| formula | theory | remark | density ρ [g cm⁻³] |
|---|---|---|---|
| amorphous In57As19Sn15Zn9 oxide | ML-r²SCAN+rVV10 | a learned potential made the glass | 6.30 |